Estimated by a model fitted to DFT

| crystal | case | method | binding energy (positive if they attract) (Ti_Al(0) + v_As(0) → Ti_Al–v_As(0)) [eV] |
|---|---|---|---|
| cubic AlAs | titanium on the aluminum site paired with a vacancy on the arsenic site | ML-estimated HSE06 | 1.23 |